Machine-learning estimates, not calculations

crystal, theory, remark, work of separation [J/m²]
R-3m PdCoO2(01-12) on Imma Zn2SnO4(100) [spinel (110)], surrogate r²SCAN+rVV10, this method failed a lab check: work of separation, 1.43
C2/m Nb2Se(001) on Fm-3m La(111), surrogate r²SCAN+rVV10, -, 1.84
PdCoO2 (0001) [R-3m]/CuAu3 (100) [Pm-3m], surrogate r²SCAN+rVV10, -, 3.86
carbon (0001) [P6_3/mmc]/barium zirconate (100) [Pm-3m], surrogate r²SCAN+rVV10, this method failed a lab check: work of separation, 0.53
Co2Al9 (001) [P2_1/c]/TaMoN (001) [P4/nmm], surrogate r²SCAN+rVV10, -, 2.36
P4/mmm NbIr(110) on Fm-3m CsH(100), surrogate r²SCAN+rVV10, this method failed a lab check: work of separation, 1.21
diplatinum silicide (101) [I4/mmm]/cobalt distannide (110) [I4/mcm], surrogate r²SCAN+rVV10, -, 2.09
hafnium oxide (110) [Fm-3m]/RbTbSe2 (0001) [R-3m], surrogate r²SCAN+rVV10, -, 0.27